Approximate values from a learned model for possibly hypothetical materials (not simulated directly)

amorphous (La2O3)0.37(TeO2)0.415(Ga2O3)0.111(TiO2)0.104
functional: ML-r2SCAN meta-GGA
remark: a learned potential made the glass
dielectric constant κ (static): 19.0

amorphous (SiO2)0.87(WO3)0.13
functional: ML-r2SCAN meta-GGA
remark: a learned potential made the glass
dielectric constant κ (static): 4.39

amorphous B35N24H41 (at.%, 2.448 g/cm3)
functional: ML-r2SCAN meta-GGA
remark: a learned potential made the glass
dielectric constant κ (static): 7.50

amorphous Zn69In26Ge5 oxide
functional: ML-r2SCAN meta-GGA
remark: a learned potential made the glass
dielectric constant κ (static): 13.4

amorphous (SiO2)0.611(Ga2O3)0.264(Al2O3)0.125
functional: ML-r2SCAN meta-GGA
remark: a learned potential made the glass
dielectric constant κ (static): 6.66

amorphous (Al2O3)0.575(BaO)0.425
functional: ML-r2SCAN meta-GGA
remark: a learned potential made the glass
dielectric constant κ (static): 10.1

amorphous Mg42Ga17As30S11
functional: ML-r2SCAN meta-GGA
remark: a learned potential made the glass
dielectric constant κ (static): 14.8

amorphous Ga15Ni6Sb3Te76
functional: ML-r2SCAN meta-GGA
remark: a learned potential made the glass
dielectric constant κ (static): 29.1

melt-quenched amorphous 46.2In2O3–48.5ZnO–5.3Ga2O3 (mol%)
functional: ML-r2SCAN meta-GGA
remark: a learned potential made the glass
dielectric constant κ (static): 15.0

amorphous (Ta2O5)0.411(Al2O3)0.375(ZrO2)0.214
functional: ML-r2SCAN meta-GGA
remark: a learned potential made the glass
dielectric constant κ (static): 14.1

amorphous Si37C47H16 (at.%, 2.221 g/cm3)
functional: ML-r2SCAN meta-GGA
remark: a learned potential made the glass
dielectric constant κ (static): 8.6

amorphous (B2O3)0.562(CaO)0.438
functional: ML-r2SCAN meta-GGA
remark: a learned potential made the glass
dielectric constant κ (static): 6.86